1. BaIr₄P₁₂(310) surface (Im-3): ML-r2SCAN+rVV10 WF 4.36 eV
2. NbTe6Pd7Pt (Aem2), (100) surface: ML-r2SCAN+rVV10 WF 4.80 eV